Values estimated by a neural network for possibly hypothetical materials

crystal  symmetry  method  result
Cd18Ni12S5O25  I4_132  ML-r2SCAN  r2SCAN electronic dielectric constant 6.84
Be2GeS4  I-42m  ML-HSE06  electronic dielectric constant 5.25
Ba2Ga4Ag6Se9S  C2/m  ML-r2SCAN and r2SCAN+rVV10  electronic dielectric constant 7.55
CoSO3·2H2O  P21/c  ML-r2SCAN+U and HSE06  electronic dielectric constant 2.68
CaAlNbO5  C2/c  ML-r2SCAN  r2SCAN electronic dielectric constant 3.94
lead bismuth oxyiodide (PbBiO2I)  I4mm  ML-r2SCAN  r2SCAN electronic dielectric constant 6.71
Sc2Ga3HO6F  P1  ML-r2SCAN  r2SCAN electronic dielectric constant 3.76
RbNdPd2S2O12  P-1  ML-HSE06  electronic dielectric constant 3.47
Hg6Sb5Br7  Pa-3  ML-r2SCAN and r2SCAN+rVV10  electronic dielectric constant 7.72
RbCeAuSe3  Cmcm  ML-HSE06  electronic dielectric constant 7.03
SrSn(AsO4)2  C2/m  ML-r2SCAN  electronic dielectric constant 3.07
MgGa10Se10S6  Cm  ML-r2SCAN  r2SCAN electronic dielectric constant 5.93
LaTmNi4As2O10  Ima2  ML-r2SCAN  electronic dielectric constant 4.84
Ca3Sn2O7  Cmcm  ML-r2SCAN  r2SCAN electronic dielectric constant 3.72
Ho3ONSe2  C2/m  ML-r2SCAN  electronic dielectric constant 6.00
CsLuI4  Pbcn  ML-HSE06  electronic dielectric constant 3.42
SiAg2AsHS5  P1  ML-r2SCANh  electronic dielectric constant 5.58
Li5TiCl8  Cmmm  ML-r2SCAN+U+rVV10 and PBEsol+U  electronic dielectric constant 3.21
Ca2LaW2O8(AsO4)  I4_1/a  ML-HSE06  electronic dielectric constant 3.50
Y2AlN3  Cmc21  ML-r2SCANh  electronic dielectric constant 5.64
BiPtScO6  P-1  ML-r2SCANh  electronic dielectric constant 6.92
Ba4Al6O13  P63mc  ML-r2SCANh  electronic dielectric constant 2.82
europium(II) iodide (EuI2)  Pnma  ML-r2SCAN+rVV10 and HSE06  electronic dielectric constant 4.01
Ca3In2P4  Pnnm  ML-r2SCAN and r2SCAN+rVV10  electronic dielectric constant 8.8